| Formula | Symmetry | Functional | Formation energy [eV per atom] |
|---|---|---|---|
| Rb3Ce2I9 | C2/c | ML-r²SCAN | -1.73 |
| CsSb(SO4)2 | P212121 | ML-r²SCAN | -1.62 |
| Co10Si15O44 | P1 | ML-HSE | -2.29 |
| PtTi2Be9 | P6/mmm | ML-r²SCAN | -0.36 |